Neural-network predictions for known or invented materials:

[ML-DFT (r2SCAN)] orthorhombic AlLaSi3 in Cmmm: imaginary part of the dielectric constant at a wavelength of 633 nm = 20.6
[ML-DFT (r2SCAN)] Sn7Sb in R3: imaginary part of the dielectric constant at a wavelength of 633 nm = 26.9
[ML-DFT (r2SCAN)] Ta4MoC4 in I4/m: imaginary part of the dielectric constant at a wavelength of 633 nm = 25.9
[ML-DFT (r2SCAN)] orthorhombic Sn4Ni4Y3 in Immm: imaginary part of the dielectric constant at a wavelength of 633 nm = 13.9